Surrogate-model predictions

## cubic Nb (111)/trigonal Co2AlSi2 (0001) interface
ML-estimated r²SCAN+rVV10 results
work of separation: 4.4 J/m²

## Ti (0001)/W2C (101) (ζ-Fe2N structure)
ML-estimated r²SCAN+rVV10 results
remark: this method has passed no lab check, and failed one on pairs that react
work of separation: 5.4 J/m²

## Ti (0001)/In2O3 (11−20) (corundum structure)
ML-estimated r²SCAN+rVV10 results
remark: this method failed a lab check: a work of adhesion's change between two substrates
work of separation: 5.5 J/m²

## P63/mmc Tc(10-10) on F-43m CdS(110)
ML-estimated r²SCAN+rVV10 results
remark: this method failed a lab check: work of separation
work of separation: 2 J/m²